{"formula": "monoclinic MgMoO4(110) on top of rock-salt NaH(100)", "xc": "ML-r2SCAN+rVV10 with HSE06 band edges", "valence offset (film less substrate) [eV]": -2.23}
{"formula": "orthorhombic KCuO2(110) on top of half-Heusler VFeSb(110), lattice match 2", "xc": "ML-r2SCAN+rVV10 with HSE06 band edges", "valence offset (film less substrate) [eV]": -1.92}